Estimated by a model fitted to DFT

ML-estimated HSE06 predicts that one Cr atom in an interstitial position adjacent to Ge at a site normally held by Si in α-quartz SiO2 (remark: shallow levels aren't counted) has a transition level below conduction band (0/-1) of 0.76 eV.